Estimated by a model fitted to DFT

compound & case & functional & migration barrier [eV] \\
\hline
β-Ga2O3 & interstitial Cr atoms, q = 0 & ML-HSE06 & 0.61 \\